La3InSe2 [Immm]
functional: ML-r2SCAN+rVV10
resistivity times mean free path along worst axis: 52 ×10⁻¹⁶ Ω m²

BaSr5Mg4Al3Au5 [P4/mmm]
functional: ML-r2SCAN
resistivity times mean free path along worst axis: 71 ×10⁻¹⁶ Ω m²

W6Fe2Mn [C2/m]
functional: ML-r2SCAN
resistivity times mean free path along worst axis: 20 ×10⁻¹⁶ Ω m²

CaCuAs [P63/mmc]
functional: ML-r2SCAN+rVV10
resistivity times mean free path along worst axis: 603 ×10⁻¹⁶ Ω m²

Hf5Pd6Zn [Immm]
functional: ML-r2SCAN
resistivity times mean free path along worst axis: 20 ×10⁻¹⁶ Ω m²

PdRh2Ga5 [Immm]
functional: ML-r2SCAN
resistivity times mean free path along worst axis: 20 ×10⁻¹⁶ Ω m²

YLa3Ir8 [R3m]
functional: ML-r2SCAN
resistivity times mean free path along worst axis: 30 ×10⁻¹⁶ Ω m²

Sc3Ta4VSnC5 [P4/mmm]
functional: ML-r2SCAN
resistivity times mean free path along worst axis: 55 ×10⁻¹⁶ Ω m²